crystal	symmetry	functional	result
Hf5Ru3N	#193	ML-r2SCAN	CIELAB lightness L* 78.6
Cs2BaP4O12	#82	ML-r2SCAN shifted to the HSE06 gap	predicted E_onset − E_g 0.811 eV
Li4Zn(IO4)2	#14	ML-r2SCAN	Poisson's coefficient ν 0.250
ordered Mg0.5Cd0.5Se	#8	ML-r2SCAN+rVV10 and r2SCAN	piezoelectric coefficient d_33 maximized over crystal orientation 6.2 pC/N
Hf6MoFe	#38	ML-r2SCAN	spontaneous magnetization 0.009 T
Mg3Ga12Te3Pd2	P-31m	ML-r2SCAN	density of electronic states at ε_F 0.255 per eV per atom
Ca8Hf9Ga3Cu3Si16Rh	#115	ML-r2SCAN	longitudinal speed of sound 5.41 km s⁻¹
Ca2Rh3PdAs4	P-4m2	ML-r2SCAN	C44 39.4 GPa